{"compound": "VSb₂F₈", "space_group": "C2/c", "method": "ML-r²SCAN+U+rVV10 shifted to the HSE06 gap", "index of refraction at 589 nm": 1.69}
{"compound": "silver metaborate (AgBO₂)", "space_group": "I4̄2d", "method": "ML-r²SCAN shifted to the HSE06 gap", "predicted blueshift of the absorption onset from the bandgap [eV]": 0.974}